Estimates, from a fitted model

Columns: ML-estimated volume per atom [Å³]; ML-estimated coefficient of linear thermal expansion [×10⁻⁶ K⁻¹]; ML-estimated highest optical mode frequency [cm⁻¹]
Ho(GaSe2)3 | 24.8 11 290
K2Fe3Se4 (Ibam) | 24.5 24 290
Tl2Zn3H6S3O16 | 11.45 18 2600
ZrCl1.3F0.7 | 18.99 15 440
CoC5ON6H5P | 12.39 20 3500
CaBiO2F (No. 129) | 15.63 15 610
Dy0.6Y0.4MnO3 | 11.86 9 690
Er2Sc2Si2N | 18.96 10 500
Nd4Re6O | 19.39 8 380
K3AlO3 (C2/m) | 17.41 21 710
Zn0.47Mg0.53Se | 24.3 6.5 300
CuAl0.18Ga0.82Te2 | 27.0 9 290
HoCo2P2 | 13.80 11 440
Sm5Nd2Si7 | 23.0 11 340
BaSeS3 | 27.2 17 430
K4Zn7As7 (No. 63) | 23.2 25 230